formula & symmetry & method & result \\
\hline
tetragonal Y$_2$SrIn & P4/mmm & ML-r2SCAN meta-GGA & lowest plasmon 10.9 eV \\
orthorhombic In$_2$Sb$_6$Te$_3$Se$_9$ & Cmc2$_1$ & ML-r²SCAN+rVV10 & distance to the next valence band 0.029 eV \\
Sm2Ni2In & P4/mbm & ML-r2SCAN meta-GGA & mean sound speed 2.28 km/s \\
TiIr5Zn2 & P21/c & ML-r2SCAN meta-GGA & lowest plasma frequency 2.65 eV \\
hexagonal Zr$_2$Mn & P$\bar{6}$m2 & ML-r2SCAN meta-GGA & reflectance (650 nm) 60.3 % \\
Fm-3m Rb2PbCl6(111) on Cmcm TlI(010) & - & ML-r²SCAN+rVV10 & interface dipole 0.32 eV \\
C₈H₆TlN₃O₂ & P2₁/c & ML-r²SCAN with spin–orbit coupling & conduction spin splitting 0.0 meV \\
ZrSeOBr2 & P-1 & ML-r²SCAN with spin–orbit coupling & conduction spin splitting coefficient α 0.0000 eV Å \\